a ScSb(100)/t-HfO$_{2}$(001) stack, coincidence cell 2 was studied in ML-r2SCAN+rVV10 with HSE06 band edges (remark: this method failed a lab check), where its electron barrier equals 1.36 eV. a Nb$_{3}$Si$_{2}$(100)/InSe(0001) [P6$_{3}$/mmc] stack was studied in ML-r2SCAN+rVV10 with HSE06 band edges (remark: this method failed a lab check), where its electron barrier equals 0.63 eV. Within ML-r2SCAN+rVV10 with HSE06 band edges, P63/mmc Hf(0001) on F-43m BeS(110) (remark: this method failed a lab check) is found to have an electron barrier of 1.06 eV. Within ML-r2SCAN+rVV10 with HSE06 band edges, an Ag(110)/YScO$_{3}$(001) stack, coincidence cell 2 (remark: this method failed a lab check) is found to have an electron barrier of 3.65 eV. Within ML-r2SCAN+rVV10 with HSE06 band edges, P63/mmc Ta2AlC(0001) on R-3m NaScO2(10-14), fit 2 (remark: this method failed a lab check) is found to have an electron barrier of 1.46 eV. Within ML-r2SCAN+rVV10 with HSE06 band edges, a TiSi$_{2}$(001) [Cmcm]/MgB$_{9}$N(0001) stack (remark: this method failed a lab check) is found to have an electron barrier of 0.88 eV. Within ML-r2SCAN+rVV10 with HSE06 band edges, Pm-3m LaCd(110) on R-3m Bi2GeTe4(0001) (remark: this method failed a lab check) is found to have an electron barrier of -0.36 eV. Within ML-r2SCAN+rVV10 with HSE06 band edges, a RhTe(10-10)/ZnBr$_{2}$(0001) [P-3m1] stack (remark: this method failed a lab check) is found to have an electron barrier of 1.38 eV. an YSi(001)/RbLuO$_{2}$(0001) stack was studied in ML-r2SCAN+rVV10 with HSE06 band edges (remark: this method failed a lab check), where its electron barrier equals 4.41 eV. Within ML-r2SCAN+rVV10 with HSE06 band edges, Pnma SrRuO3(100) on Pm-3m KZnF3(100) (remark: this method failed a lab check) is found to have an electron barrier of 1.70 eV. a Rh(100)/La$_{2}$Sn$_{2}$O$_{7}$(100) stack was studied in ML-r2SCAN+rVV10 with HSE06 band edges (remark: this method failed a lab check), where its electron barrier equals 1.66 eV. a Ni$_{3}$P(100)/HgCdTe$_{2}$(001) [zincblende (100)] stack was studied in ML-r2SCAN+rVV10 with HSE06 band edges (remark: this method failed a lab check), where its electron barrier equals -0.18 eV. Within ML-r2SCAN+rVV10 with HSE06 band edges, P-3m1 Ta2C(0001) on P63mc CdS(10-10) (remark: this method failed a lab check) is found to have an electron barrier of 0.15 eV. Within ML-r2SCAN+rVV10 with HSE06 band edges, an Yb(111)/MgO(100) stack (remark: this method failed a lab check) is found to have an electron barrier of 1.68 eV. a Hf$_{3}$Ge$_{2}$(110)/KZnF$_{3}$(100) stack was studied in ML-r2SCAN+rVV10 with HSE06 band edges (remark: this method failed a lab check), where its electron barrier equals 1.30 eV. a Nb$_{3}$Pt(100)/SrTiN$_{2}$(001) stack was studied in ML-r2SCAN+rVV10 with HSE06 band edges (remark: this method failed a lab check), where its electron barrier equals 0.04 eV.